Approximate values from a learned model for materials that may not exist (not simulated directly)

formula; space group; system; theory; remark; result
In0.5Ga0.5Sb/InSb heterojunction, strained to InSb (110); -; -; ML-HSE06+SOC; this method failed a lab check; conduction band offset (InSb relative to In0.5Ga0.5Sb) 0.23 eV
amorphous ZrO2–Sn3Pt interface; -; -; ML-r2SCAN; "a learned potential made the glass; this method failed a lab check"; effective work function (EWF) 4.27 eV
La3In deposited on GaN(000-1); -; -; ML-r2SCAN with HSE06 band edges; this method failed a lab check; Schottky barrier to the conduction band 0.73 eV
Bi3SbAs4; Pm-3m; -; ML-r2SCAN; without LO-TO splitting; highest-frequency Γ mode without LO–TO splitting 139 cm^-1
amorphous HfO2–crystalline Hf3YN4 interface; -; -; ML-r2SCAN; "a learned potential made the glass; this method failed a lab check"; effective work function (EWF) 3.37 eV
C8H6BrN3O2; P1; -; ML-r2SCAN; -; static ε_r 4.20
NbAcO4; P2_1/c; at 300 K; ML-r2SCAN; -; κ_L (isotopically pure) 1.74 W/m·K
Pt8CuFe2; C2/m; -; ML-r2SCAN; -; plasma frequency 3.55 eV